Surrogate-model predictions

Cr(110) on top of V2AlC(0001) by surrogate r2SCAN+rVV10 -> work of separation 4.88 J/m²
DyH2(111) on top of rhombohedral MoS2(0001) by surrogate r2SCAN+rVV10 (remark: this method failed a lab check: work of separation) -> work of separation 1.06 J/m²
Fd-3m Gd2Ti2O7(110) on Pm-3m RbAu(110) by surrogate r2SCAN+rVV10 -> work of separation 0.69 J/m²
BaPd(010) on top of Cu2CdSnTe4(001) by surrogate r2SCAN+rVV10 (remark: this method failed a lab check: work of separation) -> work of separation 1.67 J/m²
Ti3SiC2(0001) on top of HoHg(100) by surrogate r2SCAN+rVV10 -> work of separation 3.59 J/m²
V3Ge(110) on top of Co2MnGe(110) by surrogate r2SCAN+rVV10 -> work of separation 5.05 J/m²
Bi2Ru2O7(100) on top of LiPb(11-20) by surrogate r2SCAN+rVV10 -> work of separation 2.13 J/m²
P4/nmm LaCuOSe(100) on Pnma LaAsTe(001) by surrogate r2SCAN+rVV10 -> work of separation 1.03 J/m²
ScAl3(110) on top of AlGaAs2(100) [zincblende (110)] by surrogate r2SCAN+rVV10 (remark: this method failed a lab check: work of separation) -> work of separation 1.86 J/m²
Re(0001) on top of TiGe2(010) by surrogate r2SCAN+rVV10 -> work of separation 3.65 J/m²
PtSn(10-10) on top of TaGe2(10-10) by surrogate r2SCAN+rVV10 -> work of separation 2.06 J/m²
Im-3m V(100) on R-3m MoB2(01-12) by surrogate r2SCAN+rVV10 -> work of separation 5.3 J/m²
Tm(10-11) on top of Hf2N2S(0001) by surrogate r2SCAN+rVV10 (remark: this method failed a lab check: work of separation) -> work of separation 3.1 J/m²
HfMo2(110) on top of Zr5Te4(100) by surrogate r2SCAN+rVV10 -> work of separation 2.07 J/m²
SrCaSn(100) on top of Cu2ZnGeS4(103) by surrogate r2SCAN+rVV10 -> work of separation 1.51 J/m²
SrAg5(10-10) on top of MoSi2(001) by surrogate r2SCAN+rVV10 -> work of separation 2.06 J/m²
Sr2Ru3O10(10-1) on top of CaHBr(001) by surrogate r2SCAN+rVV10 (remark: this method failed a lab check: work of separation) -> work of separation 0.46 J/m²
WSi2(001) on top of AuSn4(010) by surrogate r2SCAN+rVV10 -> work of separation 1.64 J/m²
hexagonal La(0001) on top of ScAl3(111) by surrogate r2SCAN+rVV10 -> work of separation 2.08 J/m²
GaAs(110) on top of PbBrF(001) by surrogate r2SCAN+rVV10 -> work of separation 0.19 J/m²
PdGa(111) on top of HfGeO4(112) by surrogate r2SCAN+rVV10 (remark: this method failed a lab check: work of separation) -> work of separation 1.58 J/m²
P4/mmm CuAu(110) on Fm-3m PbSe(100) by surrogate r2SCAN+rVV10 (remark: this method failed a lab check: work of separation) -> work of separation 1.15 J/m²
Cu(110) on top of Gd2BiO2(001) by surrogate r2SCAN+rVV10 -> work of separation 2.35 J/m²
PdTe(10-10) on top of Bi2O2Te(103) by surrogate r2SCAN+rVV10 (remark: this method failed a lab check: work of separation) -> work of separation 0.41 J/m²